# ML estimates for possibly hypothetical materials

When Ca2Pt3AuBi4 (space group P-4m2) is calculated with ML-r²SCAN, the real relative permittivity (n² − k²) at 633 nm is -2.0.

When LaYFe4In2 (space group Pmm2) is calculated with ML-r²SCAN, the real relative permittivity (n² − k²) at 633 nm is -1.3.

When ScTi3Ni4 (space group R-3m) is calculated with ML-r²SCAN, the real relative permittivity (n² − k²) at 633 nm is 3.7.

When Cr3SnC (space group Pnnm) is calculated with ML-r²SCAN, the real relative permittivity (n² − k²) at 633 nm is 4.5.

When Al5PdH4 (space group P4/mmm) is calculated with ML-r²SCAN, the real relative permittivity (n² − k²) at 633 nm is -8.2.

We ran ML-r²SCAN on Y3Rh2In (space group P4/mmm) and found that its real relative permittivity (n² − k²) at 633 nm is -1.5.

We ran ML-r²SCAN on Ba4CuP4Ir3 (space group R3m) and found that its real relative permittivity (n² − k²) at 633 nm is 2.4.

We ran ML-r²SCAN on UCrAs2 (space group P4/nmm) and found that its real relative permittivity (n² − k²) at 633 nm is 4.4.